Approximate values from a learned model for real and hypothetical materials

| Compound | Space group | Case | Functional | Remark | Result |
|---|---|---|---|---|---|
| Hf8Mg18Ni3C16 | P-4b2 | - | ML-r2SCAN | - | predicted band gap 0.0 eV |
| CaBiTaO5 | P63/m | Ca migration by the vacancy mechanism, charge: 2, path: the easiest | ML-r2SCAN on a learned potential's paths | - | migration energy 1.7 eV |
| monolayer WS2 on VTe2 | - | - | ML-r2SCAN+rVV10 with HSE06 band edges | this method failed a lab check | Φ_Bn 1.1 eV |
| HgIn(10-14) (R-3m) on YTaO4(001) (P2/c) | - | - | ML-r2SCAN+rVV10 with HSE06 band edges | this method failed a lab check | Φ_Bn 0.9 eV |